Learned estimates of DFT results for possibly hypothetical materials

[an ML model of a learned potential] amorphous Al47Sb33Sc13Y7 oxide: density = 4.0 g/cm³
[an ML model of a learned potential] a-Mg–Si–Al–Ta–O (21.6 at.% Mg, 12.7 at.% Si, 4.1 at.% Al, 2.4 at.% Ta and 59.2 at.% O): density = 3.2 g/cm³
[an ML model of a learned potential] a-Si–Sr–Mg–O (22.2 at.% Si, 8.9 at.% Sr, 7.8 at.% Mg and 61.1 at.% O): density = 3.0 g/cm³
[an ML model of a learned potential] amorphous Si78Ta14La8 oxynitride with 9% N: density = 3.3 g/cm³
[an ML model of a learned potential] a-GeSiAsSeS (atomic ratio Ge:Si:As:Se:S = 26:14:15:6:39): density = 3.1 g/cm³
[an ML model of a learned potential] a-GaCoGeTe (atomic ratio Ga:Co:Ge:Te = 20:19:32:29): density = 5.0 g/cm³
[an ML model of a learned potential] amorphous Sb83Ta17 oxide: density = 4.9 g/cm³
[an ML model of a learned potential] amorphous Ge22Si10Sb11Se57: density = 4.3 g/cm³
[an ML model of a learned potential] a-Si–Sc–Ti–O–N (21.2 at.% Si, 15.1 at.% Sc, 1.5 at.% Ti, 50.4 at.% O and 11.8 at.% N): density = 3.0 g/cm³
[an ML model of a learned potential] amorphous Mg66Si34 oxynitride with 39% N: density = 2.9 g/cm³
[an ML model of a learned potential] a-Si–La–Al–O (19.8 at.% Si, 13 at.% La, 3.2 at.% Al and 64 at.% O): density = 3.9 g/cm³
[an ML model of a learned potential] a-Si–Ta–Al–O–N (14.2 at.% Si, 11.4 at.% Ta, 9 at.% Al, 55.6 at.% O and 9.8 at.% N): density = 4.3 g/cm³